## Y$_9$In$_3$C$_2$ (P$\bar{3}$m1, trigonal)
ML-r2SCAN meta-GGA results
vibrational free energy (1000 K): -421 meV/atom